AlGe4N2H4I3 in P-1 / ML-DFT-HSE06 / predicted E_gap 2.04 eV
Hf3Ru/a-HfO2, interfacial oxygen 4.5 nm⁻² / ML-DFT-r2SCAN (remark: a learned potential made the glass) / unrelaxed W_sep 3.79 J/m²
Si2BVO8 in P-4 / ML-DFT-r2SCAN / formation energy -2.72 eV atom⁻¹
Sr2FeVO6 in P2_1/c, monoclinic, strontium vacancy (v_{Sr}) diffusion, ion charge: 2, path: the easiest / ML-HSE06 on a learned potential's paths / migration energy ΔE_m 3.10 eV
calcium gallium oxide glass (Ga/(Ca+Ga) = 0.36) / ML-DFT-r2SCAN (remark: a learned potential made the glass) / static dielectric constant ε_0 12.7
phosphorus aluminum germanium oxide glass (Al/(P+Al+Ge) = 0.3, Ge/(P+Al+Ge) = 0.08) / ML-r²SCAN+rVV10 (remark: a learned potential made the glass) / E 60 GPa
PN in R-3m, rhombohedral / ML-DFT-PBEsol / shear modulus 42.2 GPa
CsRu4GaAl2Ge in Cm, monoclinic / ML-PBE0 / predicted E_gap 0.28 eV